Formula  Functional  Remark  Work of separation W_sep without relaxation [J m⁻²]
a-Al2O3 with a Be3Cd metal gate, with 2 O/nm² at the interface  ML-r2SCAN meta-GGA  a learned potential made the glass  2.62
a-ZrO2 with a crystalline Zr3TiN4 metal gate, with 7 O/nm² at the interface  ML-r2SCAN meta-GGA  a learned potential made the glass  4.99